Neural-network predictions for real and hypothetical materials:

We ran ML-DFT (r2SCAN) on Au5Bi2Ba2 in #2 and found that its permittivity at 633 nm (ε1) is -0.5. When nitrogen substituting for oxygen (NO) in Al3Cu7As2O16 in #216 (in the growth that favours it most) is calculated with ML-r²SCAN with HSE06 band edges (remark: further charges may be stable), the formation energy with Fermi level at valence band top (charge -1) is 4.30 eV. When YCuO4 in #14 is calculated with ML-r²SCAN+U, the zero point energy is 67.9 meV/atom. When ScTe2 in P4/nmm is calculated with ML-r²SCAN+rVV10, the unscreened plasma energy of free electrons is 4.55 eV.